Surrogate-model predictions

At the surrogate HSE06 level, the 1NN complex of an interstitial Cl atom with Ti occupying one Ga site in beta-Ga2O3 in C2/m shows a binding energy (positive if they attract) (Ti_Ga(+1) + Cl_i(+1) → Ti_Ga–Cl_i(+2)) of -0.21 eV. At the ML-HSE06 level, Si substituting for Zr and Sn at a site normally held by Zr side by side in monoclinic ZrO2 in P21/c shows a binding energy for all-neutral constituents of 0.31 eV. According to ML-estimated HSE06, a nearest-neighbor pair of substitutional Sn on the Si sublattice and Cl in place of one C atom in 4H-SiC in P63mc has a binding energy at E_F = the valence band's top of 0.02 eV. According to estimated HSE06, the H_i-Na_i pair in silicon has a fixed-charge binding energy (q = 0) of 1 eV. According to ML-estimated HSE06, Sc at an Al site paired with Y replacing an Al atom in wurtzite AlN in P63mc has a pair binding energy for a Fermi level at the valence band's top of 0 eV. At the ML-predicted HSE06 level, F at a site normally held by As next to the Zn-on-Ga substitution in zinc-blende GaAs in F-43m shows a pair binding energy for a Fermi level at mid-gap of 1.11 eV. At the ML-estimated HSE06 level, a single Si atom replacing C and the Ni interstitial on neighbouring sites in diamond shows a E_B (neutral) of 0.25 eV. At the ML-predicted HSE06 level, N at an O site paired with an extra, interstitial Li atom in ferroelectric orthorhombic HfO2 shows a binding energy of the complex formed via N_O(-1) + Li_i(-1) → N_O–Li_i(-2) of 0.05 eV. At the ML-HSE06 level, a complex of substitutional Au on the Ge sublattice and H at a Ge site in SiGe, ordered as zinc blende (the real alloy is random) shows a binding energy of the pair in charge state -1 of 0.7 eV. At the ML-estimated HSE06 level, a single H interstitial paired with one B atom in place of a host Zn atom at nearest-neighbour distance in InGaZnO4 in P2/m (an ordered alloy) shows a binding energy with pair and constituents neutral of 0.19 eV. At the estimated HSE06 level, the 1NN complex of C on the Zr sublattice with Ti substituting for Zr in HfZrO4 in Pc (an ordered alloy) shows a binding energy of the complex formed via C_Zr(-2) + Ti_Zr(-1) → C_Zr–Ti_Zr(-3) of 0.2 eV. At the estimated HSE06 level, a nearest-neighbor pair of an I_O substitution and Hf at an Al site in α-Al2O3 shows a neutral binding energy of 1.95 eV. At the ML-estimated HSE06 level, substitutional N on the Ge site in the first coordination shell of an interstitial Li atom in diamond-cubic Ge in Fd-3m shows a binding energy, neutral complex from neutral partners of 1.35 eV. According to ML-HSE06, the 1NN complex of K substituting for Si with the Mg_Si substitutional defect in α-quartz SiO2 in P3221 has a fixed-charge binding energy (q = -5) of -2.47 eV. At the ML-predicted HSE06 level, the C_N-Ti_Ga pair in wurtzite GaN shows a binding energy (attraction positive) for C_N(0) + Ti_Ga(+1) → C_N–Ti_Ga(+1) of 0.07 eV. According to estimated HSE06, the O vacancy next to a Ni_i interstitial in bixbyite In2O3 has a binding energy for v_O(+1) + Ni_i(0) → v_O–Ni_i(+1) of 0.65 eV.